1. strontium stannate/KTa0.25Sb0.75O3 on a (001) La0.5Bi0.5ScO3 substrate: an ML model of a dielectric-dependent hybrid with spin–orbit coupling (remark: this method failed a lab check) hole barrier from the first layer into the second -0.18 eV
2. NdMnAl8Ge6Pd3 (P-3m1, no. 164): ML-r2SCAN, quasi-harmonic to first order mean linear thermal expansion at 300 K by r2SCAN 11.0 10⁻⁶/K
3. La2Si2O7 (C2/m, no. 12), nitrogen-on-oxygen substitution (N(O)): ML-HSE06 hybrid DFT (remark: further charges may be stable) transition level above valence band (0/-1) 2.42 eV
4. CsRbSc2O4 (P4/nmm, no. 129): ML-r2SCAN+rVV10 hole mass 2.79 m_e
5. LaAlC (F222, no. 22): ML-r2SCAN meta-GGA resistivity at 300 K 70 μΩ cm
6. Tl3Cu3Ta2S8 (C2, no. 5): ML-DD-RSH-CAM with spin-orbit coupling predicted band gap 3.06 eV
7. RuCo2PaO6 (Cmcm, no. 63): ML-r2SCAN+U formation energy -2.03 eV/atom
8. interface between crystalline V3MoN4 and a-Al2O3: ML-r2SCAN meta-GGA (remark: a learned potential made the glass; this method failed a lab check) effective work function 3.81 eV